{"formula": "monoclinic yttrium scandium sulfide YSc4S4(100) surface", "sg": "C2/m", "xc": "ML-DFT-r2SCAN", "work function φ [eV]": 3.02}
{"formula": "triclinic KYIn2Po2S3", "sg": "P1", "xc": "ML-r²SCAN and r²SCAN+rVV10", "high-frequency relative permittivity": 7.20}